Q: What does ML-HSE06+SOC give for In0.25Ga0.75As0.25Sb0.75/GaSb on InP(001)?
A: The estimated band gap of GaSb is 0.66 eV.

Q: What does ML-r²SCAN+U give for Zn3Mn2Ca4F18 (P-31m) (300 K)?
A: The median group speed of heat-conducting phonon modes is 2.66 km/s.

Task: estimate the ML-DFT (r2SCAN) result for Al2Cu2PdFePu2 (P-4m2).
Answer: Young's modulus (Y) 95 GPa

Task: estimate the ML-DFT (r2SCAN) result for Ti3Sr2N4 (Fmmm).
Answer: ħω_p (intraband, unscreened) 2.34 eV

Task: estimate the ML-r²SCAN+rVV10 with HSE06 band edges result for interstitial H in ZnIn2Te4 (I-4) (in the growth that favours it most) (remark: further charges may be stable).
Answer: formation energy in the -1 charge state with the Fermi level at the valence band maximum 2.95 eV

Task: estimate the ML-DFT (r2SCAN) result for Mg2Zr3Mn3Cu2S12 (P-1).
Answer: ε_ionic 12.3

Task: estimate the ML-DFT (r2SCAN) result for Sr3Zn3Si4Ir4Rh12 (P-3m1).
Answer: colour parameter L* 80.4

Task: estimate the ML-DFT (r2SCAN) result for V4Ba2Te3O18 (C2/c).
Answer: density of states effective mass for electrons 11.8 mₑ

Task: estimate the ML-DFT (r2SCAN) result for GaPdRuCr (F-43m).
Answer: σ_abs/V for a small spherical nanoparticle in water at λ = 700–1350 nm 4.02 μm²/μm³

Task: estimate the ML-DFT (r2SCAN) result for Ba2GdTaO6 (P21/c).
Answer: vibrational free energy F_vib at T = 50 K 49.7 meV/atom

Q: What does ML-r²SCAN+U and HSE06 give for TiGeVO6 (P42nm)?
A: The maximum longitudinal piezoelectric stress coefficient is 0.99 C m⁻².

Task: estimate the ML-DFT (r2SCAN) result for Sn3Ta2O8(OH)2 (P-1).
Answer: maximum phonon frequency 3768 cm⁻¹

Task: estimate the ML-DFT (r2SCAN) result for LaHfScGaTePd2 (Fm-3m).
Answer: interband contribution to ε_2 at 2 eV 13.6

Task: estimate the ML-r²SCAN shifted to the HSE06 gap result for Rb4PdO5 (I4).
Answer: real part of the complex refractive index at 589 nm 2.03

Task: estimate the ML-r²SCAN+rVV10 result for AgYTeO (P21).
Answer: first-moment Debye temperature 351 K

Task: estimate the ML-DFT (r2SCAN) result for Rh3MgY2 (P-3m1).
Answer: interband contribution to ε_2 at 1.25 eV 27.7